Surrogate-model predictions for materials that may not exist (not first-principles results).

ML-r²SCAN predicts that the Y3InN (110) surface in Cmcm has a surface energy of 1.23 J/m2.
ML-r²SCAN+rVV10 gives the (2-1-16) surface of Zr2Ta2Te3Se2 in R-3 a surface energy of 0.64 J/m2.
ML-r²SCAN gives the ScPt3 (10-17) surface in R-3m a surface energy of 1.88 J/m2.
ML-GGA-PBEsol gives the HgScHf2N2 (0001) surface in P-3m1 a surface energy of 1.66 J/m2.